Machine-learning estimates, not calculations

With estimated HSE, we obtain for diffusion of interstitial vanadium in 3C-SiC (q=+2) a migration barrier of 2.81 eV.

Calculations on Cl(O)–Cr(i) in monoclinic ZrO2 in P21/c with surrogate HSE (remark: shallow levels aren't counted) yield a transition level (4+/3+) above E_v of 1.72 eV.

With estimated HSE, we obtain for Be(Al)–Be(Al) in α-Al2O3 in R-3c a binding energy E_b for Be(Al)• + Be(Al)• -> (Be(Al)–Be(Al))•• (energy released on pairing) of 0.71 eV.

Calculations on a complex of a Be-for-Ga substitution and a vanadium interstitial in monoclinic Ga2O3 with surrogate HSE yield a binding energy E_b for neutral pair from neutral constituents (energy released on pairing) of 3.82 eV.

Calculations on Nb(Si)–Te(Si) in Si with ML-estimated HSE yield a binding energy E_b for Nb(Si)• + Te(Si)•• -> (Nb(Si)–Te(Si))••• (energy released on pairing) of -0.36 eV.

Calculations on Hf(Ga)–Re(Ga) in GaN with ML-predicted HSE (remark: shallow levels aren't counted) yield a double donor level (2+/1+) above E_v of 2.01 eV.

With surrogate HSE, we obtain for La(Hf)–O(i) in polar orthorhombic HfO2 in Pca21 (remark: shallow levels aren't counted) a double donor level (2+/1+) above E_v of 0.61 eV.

Calculations on C(Hf)–Ti(Hf) in ordered Hf0.5Zr0.5O2 in Pc (long-range-ordered alloy) with surrogate HSE yield a binding energy E_b for E_F at the CBM (energy released on pairing) of -0.52 eV.

Calculations on C(N)–Co(i) in AlN with ML-predicted HSE yield a binding energy E_b for C(N)× + Co(i)•• -> (C(N)–Co(i))•• (energy released on pairing) of 1.78 eV.

With ML-HSE, we obtain for Al on Si's site next to Ga on O's site in alpha-quartz SiO2 in P3221 a binding energy E_b for E_F at the CBM (energy released on pairing) of -1.5 eV.

Calculations on Sr on Sc's site next to interstitial vanadium (V, which isn't a vacancy) in cubic Sc2O3 in Ia-3 with ML-estimated HSE yield a binding energy E_b for Sr(Sc)′ + vanadium(i)× -> (Sr(Sc)–vanadium(i))′ (energy released on pairing) of 0.24 eV.

Calculations on F(i)–K(i) in bixbyite In2O3 with ML-estimated HSE yield a binding energy E_b for E_F at midgap (energy released on pairing) of 0.68 eV.